C16H13BN2 [C2/m] was studied in ML-r2SCAN, where its static dielectric constant equals 3.83.

Within ML-r²SCAN+rVV10, S49Sb45Si6 glass (remark: a learned potential made the glass) is found to have a mass per unit volume of 4.16 g/cm³.

a Li contact to AlGaN2(10-10) was studied in ML-r2SCAN, where its interfacial energy equals -0.11 J/m².

monoclinic W6PoSe5S6 [C2/m] was studied in ML-r2SCAN, where its effective mass of a hole (m*h) equals 1.04 m0.

Within ML-r²SCAN+rVV10, monoclinic C10H6CuN4O4 [P21/c] is found to have a CBM effective mass of 18.9 m0.

In2O3-ZnO-SiO2 glass (molar ratio 51.5:24.2:24.2) was studied in ML-r²SCAN+rVV10 (remark: a learned potential made the glass), where its mass per unit volume equals 6.02 g/cm³.

the LaOF(001)/CaMg2As2(0001) heterojunction was studied in ML-r²SCAN+rVV10 with HSE06 band edges, where its hole barrier from LaOF into CaMg2As2 equals -3.36 eV.

InGa2AsTe2Se [Pmm2] was studied in ML-r²SCAN+rVV10 (remark: without LO-TO splitting), where its highest-frequency Γ mode without LO–TO splitting equals 262 cm-1.

the interface between Ir(111) and In2O3(0001) (corundum type) was studied in ML-r²SCAN+rVV10 with HSE06 band edges, where its electron barrier height equals 0.42 eV.

The (011) surface of Nd3NS3 [Pnma] was studied in ML-r²SCAN+rVV10 (remark: 4f levels left out), where its ionisation energy equals 5.31 eV.

Within ML-r2SCAN, tetragonal FeRh4ZnO2 [P4/mmm] is found to have a bulk modulus of 219 GPa.

2L-HgAsSe3 was studied in ML-r²SCAN+rVV10 (remark: this method failed a lab check), where its work of separation equals 0.293 J/m².

Within ML-r²SCAN+rVV10 with HSE06 band edges, NiSb2(101) on top of Ho2O2Se(0001) (remark: this method failed a lab check; 4f levels left out) is found to have an electron barrier height of 2.05 eV.

Within ML-r2SCAN, monoclinic CoNiP6 [C2/m] is found to have a ΔEf of -0.38 eV per atom.

Within ML-r2SCAN, GeO1.11N0.6 glass (remark: a learned potential made the glass) is found to have a predicted band gap Eg including band-tail states of 2.50 eV.

An O substitutional on P in cubic In26GaP27 [F-43m] was studied in ML-DD-RSH-CAM (remark: further charges may be stable), where its (+/0) level relative to the valence band maximum equals 1.28 eV.

A (0001)-oriented surface of rhombohedral Zr3Pt2 [R-3m] was studied in ML-r²SCAN+rVV10, where its surface energy σ equals 1.72 J/m².

Within ML-r2SCAN, amorphous Al42Sr25Hf23Sc10 oxide (remark: a learned potential made the glass) is found to have a static relative permittivity of 12.6.

monoclinic PbLaO2(NO3) [Cm] was studied in ML-r²SCAN+rVV10, where its ΔEf equals -1.72 eV per atom.

Within ML-HSE06+SOC, the AlSb0.4375P0.5625/InP0.5As0.5 heterojunction, (001) orientation, at the in-plane lattice constant of AlAs0.25Sb0.75 (remark: this method failed a lab check) is found to have a hole barrier from AlP0.5625Sb0.4375 into InAs0.5P0.5 of 0.16 eV.

H37P36C21O6 glass (mass density 2.513 g cm⁻³) was studied in ML-r²SCAN+rVV10 (remark: a learned potential made the glass), where its elastic modulus equals 159 GPa.

Zn0.5Y0.32Si0.18O1.09N0.16 glass was studied in ML-r²SCAN+rVV10 (remark: a learned potential made the glass), where its formation energy per atom (E_form) equals -2.49 eV per atom.

Within ML-PBE0, trigonal Sc3InN4 [P-3m1] is found to have a predicted E_gap of 2.08 eV.

Within ML-r²SCAN+rVV10 with HSE06 band edges, the C interstitial in rhombohedral MgCdTeSe [R3m] (optimal growth conditions for forming the defect) (remark: further charges may be stable) is found to have a midgap formation energy of 4.86 eV.